Provenance: each value below was estimated by a machine-learned model emulating the named method, and none was calculated or measured. Some random noise has been added.

ML-predicted r2SCAN minimum segregation energy (interface minus semiconductor interior, at the most favourable site) for Ga occupying one Ge site sitting between the TaPd3 (relaxed from COD 1523443) film and the Ge (111) surface (remark: an idealized interface): about -0.59 eV.
The ML-predicted r2SCAN prediction for the interface segregation energy (referenced to the dopant inside the semiconductor, negative if the best interface site attracts it) of Sc at an interstitial site at the interface of Si (111) with an overlayer of Ir (fcc) (remark: an idealized interface) is about -3.5 eV.
With the ML-predicted r2SCAN functional, the segregation energy per atom (most stable interface position minus a position inside the semiconductor) for an interstitial Au atom placed at the Cd-on-Si (111) interface (remark: an idealized interface) works out to about -3.1 eV.
Question: For Te on the Si sublattice in the interfacial region of Pt2Sn3 (relaxed from COD 1522860)/Si (111) (remark: an idealized interface), what is the solute segregation energy (energy with the dopant at its preferred interface site less that with it in the semiconductor) in ML-predicted r2SCAN? Answer: about -2.0 eV.
Property: binding energy (positive if they attract) (between neutral defects); system: a substitutional aluminum impurity at the zinc site neighboring interstitial fluorine (Al(Zn)–F(i)) in zinc-blende ZnTe; ML-predicted HSE06 value: 2.96 eV.
In the case of Cl on the Se sublattice and O at a site normally held by Se on neighbouring sites in monolayer MoSe2, the neutral-pair binding energy from ML-predicted HSE06 is 0.7 eV.
If ML-predicted HSE06 is used for the Zn–Ta complex (Zn(Si)–Ta(i)) in diamond cubic silicon, the resulting association energy (positive = bound) for neutral defects is 2.55 eV.
Within ML-predicted r2SCAN, the work of separation (relaxed, with the impurity staying on whichever surface gives the lower energy) for TiO2-terminated SrTiO3 (001) coated with Au (111), with 7.7 atoms of H per square nanometre at the boundary (remark: not checked against measurements) comes to about 0.35 J/m2.
We consider Al at an interstitial site next to Al at an interstitial site in CuAu-type In0.5Ga0.5As (chemically ordered alloy), for which the ML-predicted HSE06 binding energy (neutral pair from neutral constituents, isolated defects minus complex) is about 0.4 eV.
Density functional theory with ML-predicted r2SCAN puts the relaxed separation energy per unit area for a film of Ta (110) on MgAl2O4 (001) with H impurities at 1.2e15 cm⁻² at the interface (remark: not checked against measurements) at about 0.1 J/m2.
Turning to a fluorine–lithium defect pair (F_{O}–Li_{i}) in rutile GeO2 (P42/mnm), the ML-predicted HSE06 binding energy (positive means attraction) for neutral pair from neutral constituents amounts to about 0.2 eV.
[ML-predicted HSE06] The association energy (neutral pair from neutral constituents, positive means attraction) for As on Ge's site next to interstitial Cl in diamond-cubic Ge (Fd-3m) is about 0.9 eV.
In the ML-predicted r2SCAN description of Sb on the Si sublattice at the interface between Ca and SiGe (110) (remark: an idealized interface), the minimum segregation energy (interface minus semiconductor interior, at the most favourable site) is -1.29 eV.
For a layer of Sn (100) on a substrate of MoN (0001) with 9.7e14 Ti atoms per square centimetre sandwiched between them (remark: not checked against measurements), the work of separation after relaxation at the ML-predicted r2SCAN level of theory is 2.6 J/m2.
Evaluating the binding energy E$_{b}$ for neutral defects (isolated defects minus complex) for Ca at the Si position neighboring an interstitial Mn atom in zinc-blende SiGe (long-range-ordered alloy) with ML-predicted HSE06 gives 2.15 eV.
For the Ga_Mg-Zn_Mg associate in rock-salt magnesium oxide, the ML-predicted HSE06 binding energy (positive if they attract) (between neutral defects) is 0.7 eV.
The Eb (neutral pair from neutral constituents, positive = bound) for the Ta_i–P_N center in wurtzite AlN (P63mc), according to ML-predicted HSE06, is 1.90 eV.
ML-predicted r2SCAN segregation energy (best interface site versus semiconductor bulk, negative values favour pile-up) for the Pd2Ga/Si (110) interface with the Sc interstitial (remark: an idealized interface): about -2.3 eV.
